Au2Mn2La2C(001) surface (C2/m) by an ML model of the study of adsorption in HSE06 (starting from r²SCAN's structures) -> adsorption energy E_ads of CO calculated with the HSE06 hybrid functional -1.27 eV
Zn3Mg2SeS4 (I-4m2), point defect N(S) by ML-r²SCAN with HSE06 band edges (remark: further charges may be stable) -> charge-state transition level (0/-) referenced to the VBM 0.75 eV
amorphous Y43Si30B27 oxynitride with 47% N by ML-r²SCAN (remark: a learned potential made the glass) -> total dielectric constant (electronic + ionic) 12.9
amorphous antimony-phosphorus-sulfur (35 at.% Sb, 39 at.% P and 26 at.% S) by ML-r²SCAN with HSE06's shift (remark: a learned potential made the glass; this method failed a lab check) -> estimated optical band gap Eg from the Tauc plot 0.78 eV